compound	space group	case	theory	remark	result
SiIrAl2	Fm-3m	-	ML-DFT-r2SCAN	-	bare plasma frequency ω$_{pl}$ 6.5 eV
a-Sb$_{40}$Te$_{40}$S$_{20}$	-	-	ML-r2SCAN+rVV10	a learned potential made the glass	dens. 5.4 g/cm3
a-Si$_{0.56}$Hf$_{0.44}$O$_{0.36}$N$_{1.09}$	-	-	ML-DFT-r2SCAN	a learned potential made the glass	total dielectric constant (electronic + ionic) 15
V$_{5}$Ta$_{2}$	R$\bar{3}$m	(10$\bar{1}$7) slab	ML-DFT-r2SCAN	-	surface energy σ 2.6 J m⁻²
cubic SrZrO$_{3}$ (110) covered by hexagonal CrSi$_{2}$ (10$\bar{1}$0)	-	-	ML-r2SCAN+rVV10	this method failed a lab check	work of separation W$_{sep}$ 2.0 J m⁻²
Cs$_{3}$VMo$_{2}$S$_{6}$O$_{24}$	P$\bar{3}$	-	ML-r2SCAN+U	-	ΔE$_{f}$ -1.9 eV per atom
SbAs$_{2}$P	Pm	-	ML-r2SCAN+rVV10	-	predicted band gap 0.0 eV
RuV$_{2}$Nb$_{2}$Mn$_{3}$	P2/m	-	ML-DFT-r2SCAN	-	predicted band gap 0.0 eV
CrYSbO$_{6}$	P4$_{2}$nm	-	ML-r2SCAN+U and HSE06	-	static dielectric constant 22
In0.3125Al0.5625Ga0.125As/In0.75Al0.25P on InP(001)	-	-	ML-HSE06 + SOC	this method failed a lab check	electron barrier from In$_{0.3125}$Al$_{0.5625}$Ga$_{0.125}$As into In$_{0.75}$Al$_{0.25}$P 0.0 eV
a-Nb$_{60}$Ge$_{40}$	-	-	ML-r2SCAN+rVV10	a learned potential made the glass	per-atom formation energy -0.3 eV per atom
AgAlSiO4	R3c	(11-20) surface	ML-r2SCAN+rVV10	-	ionization potential (IP) 6.6 eV
BaSrS2	Pnma	Sr vacancy, in the growth that favours it most	ML-r2SCAN with HSE06 band edges	further charges may be stable	defect formation energy with E$_{F}$ halfway between the VBM and CBM 1.0 eV
LuKSiTeS$_{3}$	P4/nmm	-	ML-r2SCAN and r2SCAN+rVV10	-	static dielectric constant 10
RuNa$_{3}$O$_{3}$	Fd$\bar{3}$m	-	ML-DFT-r2SCAN	-	predicted band gap 0.8 eV
a-Al$_{33}$Ge$_{44}$Te$_{12}$Se$_{11}$ (at.%)	-	-	an ML model of a learned potential	-	dens. 4.4 g/cm3